Rough figures, taken from calculations and perturbed at random

Compound, Symmetry, Case, Theory, Remark, Result
C, Fd-3m, Mg on C's site next to O on C's site, approximate HSE06, -, binding energy Eb (energy cost of separating the pair) for neutral pair from neutral constituents 5.57 eV
4H-SiC, P63mc, "vanadium (V, which isn't a vacancy) on Si's site next to interstitial F", approximate HSE06, -, binding energy Eb (energy cost of separating the pair) for (vanadium_Si-F_i)′′ from vanadium_Si′ + F_i′ 0.38 eV
wurtzite GaN, P63mc, Li on Ga's site next to Sn on Ga's site, approximate HSE06, -, binding energy Eb (energy cost of separating the pair) for (Li_Ga-Sn_Ga)× from Li_Ga′ + Sn_Ga• 0.5 eV
zinc-blende SiGe, -, "B-on-Ge substitution next to a Sn-on-Ge substitution, an ordered alloy", approximate HSE06, B_Ge–Sn_Ge(-1) can rearrange into a lower defect; Sn_Ge(0) can rearrange into a lower defect, binding energy Eb (energy cost of separating the pair) for (B_Ge-Sn_Ge)′ from B_Ge′ + Sn_Ge× -0.21 eV
monoclinic HfO2, P21/c, La on Hf's site next to interstitial H, approximate HSE06, -, binding energy Eb (energy cost of separating the pair) for (La_Hf-H_i)• from La_Hf× + H_i• 0.09 eV
wurtzite aluminum nitride, -, "Si_i diffusion, +4 charge state", approximate r²SCAN, "r2SCAN's barrier changed by +0.40 eV from the smaller supercell to the larger, so it may not be converged in the cell's size", (0 0 1) in-plane migration barrier 2.92 eV
corundum aluminum oxide, -, "S_i diffusion, +2 charge state", approximate r²SCAN, -, ΔEm for 3D migration 2.43 eV
monoclinic ZrO2, P21/c, C on O's site next to N on O's site, approximate HSE06, C_O–N_O(+7) may not be converged; a level of C_O–N_O may be missing, (5+/7+) level's depth below the conduction band minimum 4.49 eV
HZO (HfZrO4), "Pc, monoclinic", "La-on-Hf substitution, an ordered alloy", approximate HSE06, the host may rearrange around La_Hf(+1); the host may rearrange around La_Hf(+2), (+/2+) level relative to the valence band maximum -0.34 eV
alpha-quartz SiO2, P3221, As on Si's site next to F on O's site, approximate HSE06, -, binding energy Eb (energy cost of separating the pair) for Fermi energy at mid-gap 3.53 eV
cubic gallium(III) arsenide, -, As-on-Ga antisite next to a Be-on-Ga substitution, approximate HSE06, -, binding energy Eb (energy cost of separating the pair) for neutral pair from neutral constituents 1.69 eV
diamond cubic silicon, "Fd-3m, cubic", As at a substitutional site next to Se at a substitutional site, approximate HSE06, -, (0/+) level relative to the valence band maximum 1.77 eV
zinc-blende ZnSe, -, "v_Zn-mediated Cd_Zn diffusion, -2 charge state", approximate r²SCAN, -, ΔEm for 3D migration 1.26 eV